Estimates for ideal, clean interfaces

crystal  functional  remark  work per unit area to separate the interface into two free surfaces [J/m²]
YPt3 (111)/B6P (0001)  estimated r2SCAN+rVV10  this method failed a lab check: work of separation  4.01
Fd-3m LiZn(111) on Pa-3 PdAs2(111)  estimated r2SCAN+rVV10  -  2.26
Pd3S (001)/KPrO2 (0001)  estimated r2SCAN+rVV10  this method failed a lab check: work of separation  0.73
Pm-3n Nb3Pt(111) on P63mc PbI2(0001)  estimated r2SCAN+rVV10  this method failed a lab check: work of separation  1